Machine-learning estimates, not calculations

According to estimated HSE06, a nearest-neighbor pair of interstitial Hf and a Zr atom occupying a Hf site in polar orthorhombic HfO2 (Pca21) has a neutral binding energy of 0.27 eV. According to ML-predicted HSE06, a zirconium atom occupying a silicon site paired with a nitrogen atom at an interstitial site in 4H-SiC has a complex binding energy with E_F at the valence band's top of 0.82 eV.